Estimates for ideal, clean interfaces

- VTc(100) [Pm-3m] on MoN(10-11) [P6$_{3}$mc]: surrogate r2SCAN+rVV10 work of separation W$_{sep}$ 5.13 J m-2